Compound & Space group & Functional & c-axis hole mass m_h,c [m_e] \\
\hline
tantalum oxytrifluoride & #76 & ML-r2SCAN meta-GGA & 2.5 \\